Approximate values from a learned model for real and hypothetical materials (not simulated directly)

compound & space group & system & theory & remark & result \\
\hline
ZnTiN$_2$ & I4$_1$/amd & point defect I$_{\mathrm{N}}$, in the growth environment that most promotes this defect & ML-r2SCAN with HSE06 band edges & further charges may be stable & formation energy with Fermi level in mid gap 5.07 eV \\
(112) Na$_3$Ho$_6$SbTe$_{12}$ surface & I4/mmm & from the bulk band edges & ML-r2SCAN+rVV10 & 4f levels left out & ionization potential 4.85 eV \\
MgTa$_6$O$_{16}$ & Pm & - & ML-r2SCAN0 & - & predicted band gap 5.64 eV \\
amorphous Sr52Si48 oxynitride with 32% N & - & - & ML-r2SCAN with HSE06's shift & a learned potential made the glass; this method failed a lab check & predicted Tauc gap 4.24 eV \\
Rh (110)/MgO (100) junction & - & - & ML-r2SCAN+rVV10 & this method failed a lab check & work of separation 1.24 J/m² \\
KLiWO$_4$ & Cc & point defect V$_{\mathrm{O}}$, in the growth environment that most promotes this defect & ML-r2SCAN with HSE06 band edges & further charges may be stable & formation energy with Fermi level in mid gap 1.91 eV \\
CrFe$_5$P & P-43n & - & ML-r2SCAN & - & plasma frequency 2.74 eV \\
P63/mmc Pt2B(0001) on F-43m BeSe(110) & - & - & ML-r2SCAN+rVV10 & this method failed a lab check & work of separation 1.27 J/m² \\
HgTe & Fm-3m & point defect V$_{\mathrm{Te}}^{0}$, tellurium chemical potential at its upper limit & ML-r2SCAN+rVV10 & - & defect formation energy 0.74 eV \\
K$_2$S (111) deposited on Ge (110), lattice match 2 & - & - & ML-r2SCAN+rVV10 with HSE06 band edges & - & valence offset (film less substrate) -0.71 eV \\
(114) Zn$_3$In$_2$N$_4$ surface & I4/mmm & - & ML-r2SCAN & - & work function 4.51 eV \\
(10-1) SrAl$_4$Fe$_3$O$_9$ surface & P1 & from the bulk band edges & ML-r2SCAN & - & ionization potential 3.93 eV \\
Ba$_{0.5}$Pb$_{0.5}$Hf$_{0.25}$Ti$_{0.75}$O$_3$–AgTa$_{0.25}$Nb$_{0.75}$O$_3$ heterointerface on a (001) BiSc$_{0.75}$In$_{0.25}$O$_3$ substrate & - & - & an ML model of a dielectric-dependent hybrid with spin–orbit coupling & this method failed a lab check & electron barrier from the first layer into the second -0.30 eV \\
SiAs$_2$Se$_7$ & P1 & - & ML-G0W0 with spin-orbit coupling & - & predicted band gap 2.25 eV \\
amorphous Te$_{0.44}$S$_{0.32}$Ge$_{0.24}$ & - & - & ML-r2SCAN+rVV10 & a learned potential made the glass & formation energy -0.08 eV/atom \\
Dy$_4$Hg & R-3m & - & ML-r2SCAN & - & shear modulus 26.5 GPa \\